Wherever a method is named below, the value is a machine-learned estimate of what it would give, not a calculation or measurement. Some random noise has been added.

According to ML-r²SCAN, the segregation energy (minimum dopant energy over interface sites minus its energy within the semiconductor) for the lithium interstitial at the junction of HfN and Si(110) (remark: an idealized interface) equals -0.7 eV.
What does ML-r²SCAN give for the bulk-to-interface segregation energy of interstitial boron where Cr3Si meets Si(001) (remark: an idealized interface)? about -1.5 eV.
If you need the interface segregation energy (lowest-energy interface site minus semiconductor bulk site) for Ru on Ge(111) with an extra ruthenium atom between lattice sites at the interface (remark: an idealized interface), ML-r²SCAN gives -2.18 eV.
The ML-HSE functional places the neutral binding energy (referenced to the two isolated neutral defects, positive if pairing is favoured) for carbon occupying one S site directly beside one palladium atom adsorbed on the sheet in monolayer MoS2 at 2.52 eV.
In the ML-r²SCAN description of the a-HfO2/Si(001) interface with the P_Si substitutional defect (remark: an idealized interface; a learned potential made the glass), the segregation energy (dopant energy at the best interface site minus that inside the semiconductor) is -0.9 eV.
Turning to BaO-terminated BaZrO3(001) coated with Sr(001), with 1.0e15 carbon atoms per square centimetre at the boundary (remark: not checked against measurements), the ML-r²SCAN work of separation after relaxation amounts to 0.4 J m⁻².
For the relaxed interfacial work of separation for Cr(110) deposited over 5.7 atoms/nm² of fluorine on baddeleyite-type HfO2(-111) (remark: this method failed a lab check: a work of adhesion's change between two substrates), the ML-r2SCAN+rVV10 value is about 1.52 J m⁻².
Modelling the (S(i)–P(Si)) defect complex in Si with ML-HSE, one finds that the binding energy (positive if they attract) (between neutral defects) is about 0.61 eV.
Within the ML-HSE approximation, the binding energy (energy released on pairing) for neutral defects for Bi on As's site next to Br on As's site in CuAu-I ordered InGaAs2 (P-4m2, an ordered alloy) takes the value 0.3 eV.
Our ML-HSE estimate of the association energy (positive = bound) for neutral defects for a Cu–Sc defect pair (Cu_{i}–Sc_{Si}) in diamond cubic elemental silicon (#227) is 2.71 eV.
With the ML-r2SCAN+rVV10 functional, the separation energy per unit area (after relaxation, impurity kept on the side that minimizes the energy) for Co(0001) on Al-terminated LiAlO2(101) with 10.8 atoms/nm² of nitrogen between them (remark: this method failed a lab check: a work of adhesion's change between two substrates) works out to 1.20 J m⁻².
According to ML-r2SCAN+rVV10, the impurity-modified work of separation for the Ag(001)/β-gallia-type Ga2O3(100) interface with 7.1e14 atoms/cm² of zirconium (remark: this method failed a lab check: a work of adhesion's change between two substrates) equals about 1.57 J m⁻².
For Sr(111) deposited over 14.1 boron atoms per square nanometre on Ta-terminated Ta2N(10-11) (remark: not checked against measurements), the film-substrate work of separation (including relaxation, with the impurity remaining on the surface where it is more stable) expected from ML-r²SCAN is 1.9 J m⁻².
The ML-r2SCAN+rVV10 functional places the interfacial work of separation (both surfaces relaxed, impurity retained by the one that binds it more strongly) for Re(0001) in contact with VB(111) across an interface containing fluorine at a dose of 1.0e15 cm^-2 (remark: this method has passed no lab check, and failed one on pairs that react) at 1.2 J m⁻².
